Rough figures, taken from calculations and perturbed at random

Task: estimate the approximate HSE06 result for an interstitial F atom immediately neighbouring Sr occupying one Hf site in monoclinic HfO2 [P21/c] (remark: Sr_Hf–F_i(0) can rearrange into a lower defect; the host may rearrange around Sr_Hf–F_i(0); Sr_Hf–F_i can rearrange into a lower defect; the host may rearrange around Sr_Hf(0); the host may rearrange around F_i(0); F_i can rearrange into a lower defect).
Answer: binding energy of the neutral pair 1.95 eV

Task: estimate the approximate HSE06 result for an Al atom occupying a Ga site paired with a missing Ga atom in wurtzite GaN [P63mc].
Answer: equilibrium binding energy at the conduction band's bottom 0.07 eV

Task: estimate the approximate HSE06 result for a nearest-neighbor pair of a H atom at an interstitial site and a H interstitial in m-ZrO2.
Answer: charge-conserving binding energy for H_i(-1) + H_i(-1) → H_i–H_i(-2) -0.05 eV